Rough figures, taken from calculations and perturbed at random.

Within approximate r2SCAN meta-GGA, the E_seg,min for Ti solute in W at 800 K comes to about -0.2 eV.
The predicted Schottky barrier to the conduction band for a film of Gd on AlGaN2(000-1) (remark: this method failed its lab check; 4f levels left out), using approximate r2SCAN with HSE06 band edges, is about 1.10 eV.
Modelling the Ge–vacancy pair (Ge_Si–V_Si) in Si with approximate HSE06 hybrid DFT, one finds that the association energy for EF at the VBM (energy released on pairing) is 0.60 eV.
Q: What is the approximate HSE06 hybrid DFT (3+/2+) level relative to the valence band maximum for Al on Hf's site next to interstitial Cu in monoclinic HfO2 (P21/c)? A: about -0.2 eV.
In the approximate r2SCAN with HSE06 band edges description of WIr on ZnS(001) (remark: this method failed its lab check), the Schottky barrier to the conduction band is 1.88 eV.
Property: W_sep (unrelaxed); system: Nb3Al on amorphous HfO2 (remark: a learned potential made the glass); approximate r2SCAN meta-GGA value: 2.8 J/m2.
If approximate r2SCAN with HSE06 band edges is used for a film of WSi2 on Si(110), with interfacial Ga (remark: this method failed its lab check), the resulting Schottky barrier to the conduction band is 0.71 eV.
This section concerns As diffusing interstitially in rutile SnO2 (+5 charge state), whose migration energy along [0 0 1] in approximate HSE06 hybrid DFT is about 0.9 eV.
